ML estimates for possibly hypothetical materials (not simulated directly)

- ordered In0.25Al0.75Sb0.25As0.75 [R3m]: ML-HSE06 high-frequency dielectric constant 9.3
- In0.1875Al0.375Ga0.4375N/In0.25Al0.1875Ga0.5625N heterojunction (substrate: GaN(0001)): ML-HSE06 + spin-orbit coupling (remark: this method failed a lab check) conduction band offset Ec(In0.25Al0.1875Ga0.5625N) − Ec(In0.1875Al0.375Ga0.4375N) -0.34 eV
- melt-quenched amorphous Si–B–O–N (33.8 at.% Si, 8.4 at.% B, 12.7 at.% O and 45 at.% N): ML-r2SCAN+rVV10 (remark: a learned potential made the glass) density 2.81 g cm⁻³
- S4Sn5(001) surface [P21/c]: ML-r2SCAN+rVV10 surface energy per unit area 0.27 J m⁻²
- F2N2O4Xe [P-1]: ML-HSE06 estimated band gap 3.93 eV
- Zr2Ti2C3 [C2/m], (101) surface: ML-r2SCAN F adsorption energy (r2SCAN) -2.71 eV
- amorphous Ni90Ba10 oxynitride with 13% N: ML-r2SCAN (remark: a learned potential made the glass) static dielectric constant ε0 13.2
- AgPt4Sc [F-43m]: ML-r2SCAN estimated band gap 0.00 eV
- melt-quenched amorphous Si–Sr–Sc–O (21.9 at.% Si, 13.8 at.% Sr, 2.7 at.% Sc and 61.6 at.% O): ML-r2SCAN (remark: a learned potential made the glass) ΔE_form -3.15 eV atom⁻¹
- melt-quenched amorphous Sr–P–Al–Li–O (27.7 at.% Sr, 7 at.% P, 6.2 at.% Al, 3.1 at.% Li and 56 at.% O): ML-r2SCAN+rVV10 (remark: a learned potential made the glass) density 4.06 g cm⁻³
- amorphous HfSiO4 with a crystalline ZrNb metal gate: ML-r2SCAN (remark: a learned potential made the glass; this method failed a lab check) EWF 3.94 eV
- AsClTe [R3m]: ML-r2SCAN+rVV10 estimated band gap 1.41 eV